{"formula": "rhombohedral SrTlAtBr₄", "sg": "R3", "xc": "ML-r2SCAN+D4", "modulus of rigidity [GPa]": 3.94}
{"formula": "tetragonal La₂Zr₄Cd₂Co₈C₃", "sg": "P4̄2m", "xc": "ML-DFT-r2SCAN", "modulus of rigidity [GPa]": 62}
{"formula": "monoclinic CoVSe₄", "sg": "Cm", "xc": "ML-r2SCAN+rVV10", "modulus of rigidity [GPa]": 23.9}
{"formula": "orthorhombic GaCo₂As₃", "sg": "Pnma", "xc": "ML-DFT-r2SCAN", "modulus of rigidity [GPa]": 78}
{"formula": "trigonal Sc₂YHfO", "sg": "P3m1", "xc": "ML-DFT-r2SCAN", "modulus of rigidity [GPa]": 47.4}
{"formula": "Pb2ZrHfO6", "sg": "Cm", "xc": "ML-DFT-r2SCAN", "modulus of rigidity [GPa]": 56}
{"formula": "tetragonal Al₅Co₂Cu₃O₁₀", "sg": "P4̄", "xc": "ML-r2SCAN+U", "modulus of rigidity [GPa]": 58}
{"formula": "hexagonal Hf₂RhGa₃", "sg": "P6₃/mmc", "xc": "ML-DFT-r2SCAN", "modulus of rigidity [GPa]": 82}
{"formula": "orthorhombic Sc₈N", "sg": "Pnnm", "xc": "ML-DFT-r2SCAN", "modulus of rigidity [GPa]": 41.8}
{"formula": "rhombohedral Sr₉InSnPd", "sg": "R3c", "xc": "ML-DFT-r2SCAN", "modulus of rigidity [GPa]": 11.6}
{"formula": "trigonal Hf₃Mo₂Pt", "sg": "P3̄m1", "xc": "ML-DFT-r2SCAN", "modulus of rigidity [GPa]": 72}
{"formula": "monoclinic Li₂In₂SnGe₃P₈", "sg": "P2₁/m", "xc": "ML-DFT-r2SCAN", "modulus of rigidity [GPa]": 29.3}
{"formula": "Sc24TiGaNi12", "sg": "Amm2", "xc": "ML-DFT-r2SCAN", "modulus of rigidity [GPa]": 29.5}
{"formula": "hexagonal Ti₂CsC", "sg": "P6₃/mmc", "xc": "ML-DFT-PBEsol", "modulus of rigidity [GPa]": 22.6}
{"formula": "P4Ni3", "sg": "Immm", "xc": "ML-DFT-r2SCAN", "modulus of rigidity [GPa]": 68}
{"formula": "rhombohedral LaRhIr₂", "sg": "R3̄m", "xc": "ML-DFT-r2SCAN", "modulus of rigidity [GPa]": 64}
{"formula": "orthorhombic BaAg₃Zn₂", "sg": "Cmcm", "xc": "ML-DFT-r2SCAN", "modulus of rigidity [GPa]": 18.2}
{"formula": "monoclinic Ti₃Mn₅W₂O₂₀", "sg": "P2₁/c", "xc": "ML-r2SCAN+U", "modulus of rigidity [GPa]": 78}
{"formula": "Zn8ZrPb2", "sg": "C2/m", "xc": "ML-DFT-r2SCAN", "modulus of rigidity [GPa]": 19.4}
{"formula": "Ba2AlNiGe6N11", "sg": "Cm", "xc": "ML-DFT-r2SCAN", "modulus of rigidity [GPa]": 80}
{"formula": "cubic Cu₂NiMn₃Se₈", "sg": "P4₃32", "xc": "ML-r2SCAN+U", "modulus of rigidity [GPa]": 30.0}
{"formula": "rhombohedral Ce₂IrS", "sg": "R3̄m", "xc": "ML-r2SCAN+rVV10", "modulus of rigidity [GPa]": 35.9}
{"formula": "cubic Ge₇FeO₁₀Cl₃", "sg": "Fm3̄m", "xc": "ML-r2SCAN+U", "modulus of rigidity [GPa]": 36.3}
{"formula": "trigonal Sc₈TiMn₃Al₄O₂₀", "sg": "P3̄m1", "xc": "ML-r2SCAN+U", "modulus of rigidity [GPa]": 80}